Predictions of a model fitted to DFT for possibly hypothetical materials (not first-principles results).

Crystal, Space group, Case, Functional, Remark, Result
monolayer ZrS2 on Ti3C2Cl2, -, -, ML-r2SCAN+rVV10, -, unrelaxed separation energy per unit area 0.25 J/m2
(331) La2NiPt surface, Fm-3m, -, ML-r²SCAN, -, work function φ 2.67 eV
Sr2Ca2As6Rh3O24, R-3c, "Rh_i diffusion, ion charge: 2, path: the easiest", ML-r2SCAN+rVV10 on a learned potential's paths, -, Em 1.15 eV
glassy Si-Al-Zn-O (cation ratio Si:Al:Zn = 71:25:4), -, -, ML-r2SCAN+rVV10, a learned potential made the glass, elastic modulus (E) 74 GPa
MgSi6IrRuO16, P2/m, "Va_Si migration, ion charge: 3, path: the easiest", ML-r2SCAN on a learned potential's paths, -, Em 2.35 eV
amorphous Se51Sc49 oxide, -, -, ML-r²SCAN, a learned potential made the glass, predicted Eg including tail states 3.35 eV
SrMnTaN3, P21/m, -, ML-r²SCAN, -, effective mass of a hole (m*h) 2.44 m₀
amorphous Ge1O1.45N0.36 on GaN, -, -, ML-r2SCAN with hybrid band edges, a learned potential made the glass; this method failed a lab check, electron tunneling barrier 0.71 eV